Predictions of a model fitted to DFT (not calculations).

formula & theory & interface energy [J/m²] \\
\hline
Ni/c-BN (110) interface & ML-DFT (r2SCAN) & 3.8 \\
RhO2 on ZnSe(110) & ML-DFT (r2SCAN) & -0.5 \\
NiAl on Ga2AsSb(110) & ML-DFT (r2SCAN) & 1.2 \\
ScFe2 on Ga2AsP(001) & ML-DFT (r2SCAN) & 0.5 \\
PdSb2/GaN (0001) interface & ML-DFT (r2SCAN) & 1.7 \\
TaV2 on InAs(001) & ML-DFT (r2SCAN) & 0.1 \\
Au3Zn on ZnO(000-1) & ML-DFT (r2SCAN) & 0.7 \\
AuSb2 on AlGaN2(000-1) & ML-DFT (r2SCAN) & 1.9 \\
ZrAl3 on BAs(001) & ML-DFT (r2SCAN) & 1.1 \\
MoIr3/ZnS (001) interface & ML-DFT (r2SCAN) & 1.9 \\
Zr2Cu/AlAs (001) interface & ML-DFT (r2SCAN) & -0.2 \\
ZrPd3/GaN (10-10) interface & ML-DFT (r2SCAN) & 1.3 \\
TaB2/GaSb (110) interface & ML-DFT (r2SCAN) & 1.3 \\
Nb3Au/CdTe (001) interface & ML-DFT (r2SCAN) & 0.8 \\
ZrCr2 on AlGaN2(0001) & ML-DFT (r2SCAN) & -0.5 \\
Ru2Si/InGaAs2 (001) interface & ML-DFT (r2SCAN) & 1.1 \\
Hf5Si3/Si (111) interface & ML-DFT (r2SCAN) & 1.0 \\
HfSn/Si (100) interface, with segregated Ga & ML-DFT (r2SCAN) & 0.6 \\
TiGe2/CdTe (110) interface & ML-DFT (r2SCAN) & 1.0 \\
AuZn on Si(110) & ML-DFT (r2SCAN) & 0.8 \\
Pd3P/AlGaAs2 (001) interface & ML-DFT (r2SCAN) & 0.6 \\
Ta3Sb/CdTe (001) interface & ML-DFT (r2SCAN) & 0.9 \\
BaGe/Ge (100) interface & ML-DFT (r2SCAN) & 0.3 \\
YGa/O-terminated diamond (111) interface & ML-DFT (r2SCAN) & -6.0 \\